Learned estimates of DFT results for materials that may not exist:

When the lanthanum platinum telluride La2PtTe3 (#62) is calculated with ML-r2SCAN+rVV10, the direction-averaged phonon thermal conductivity of the isotopically pure crystal at 300 K from the Boltzmann transport equation with r2SCAN is 0.74 W/m·K. We ran ML-DFT (r2SCAN) on the lithium magnesium gallium oxide LiMg6GaO8 (#225) (at 300 K) and found that its monoisotopic lattice thermal conductivity is 16.4 W/m·K. When W8Se12S3O (R3) (temperature: 300) is calculated with ML-r2SCAN+rVV10, the direction-averaged phonon thermal conductivity of the isotopically pure crystal at 300 K from the Boltzmann transport equation with r2SCAN is 30.6 W/m·K. We ran ML-r2SCAN+U on nickel(II) pyrovanadate (#15) (at 300 K) and found that its monoisotopic lattice thermal conductivity is 3.2 W/m·K. We ran ML-r2SCAN+rVV10 on Mg2Cd2Te3Se (C2) (at 300 K) and found that its monoisotopic lattice thermal conductivity is 4.1 W/m·K. We ran ML-DFT (r2SCAN) on the niobium zinc silver oxide Nb16Zn3Ag10O50 (#156) (at 300 K) and found that its monoisotopic lattice thermal conductivity is 1.56 W/m·K. We ran ML-DFT (r2SCAN) on MgBeZn2S4 (R3m) (at 300 K) and found that its monoisotopic lattice thermal conductivity is 16.1 W/m·K. When Ca3Hf2O7 (Cmc21) is calculated with ML-DFT (r2SCAN), the direction-averaged phonon thermal conductivity of the isotopically pure crystal at 300 K from the Boltzmann transport equation with r2SCAN is 3.9 W/m·K. We ran ML-r2SCAN+rVV10 on CP3 (#8) (at 300 K) and found that its monoisotopic lattice thermal conductivity is 50 W/m·K. We ran ML-DFT (r2SCAN) on the calcium zinc oxide CaZn2O3 (#71) and found that its direction-averaged phonon thermal conductivity of the isotopically pure crystal at 300 K from the Boltzmann transport equation with r2SCAN is 5.2 W/m·K. We ran ML-DFT (r2SCAN) on Hf3Cd3Ag6Se8S4 (#147) (temperature: 300) and found that its direction-averaged phonon thermal conductivity of the isotopically pure crystal at 300 K from the Boltzmann transport equation with r2SCAN is 0.44 W/m·K. We ran ML-DFT (r2SCAN) on the calcium yttrium aluminum oxide Ca6Y2Al4O15 (#5) and found that its direction-averaged phonon thermal conductivity of the isotopically pure crystal at 300 K from the Boltzmann transport equation with r2SCAN is 1.44 W/m·K.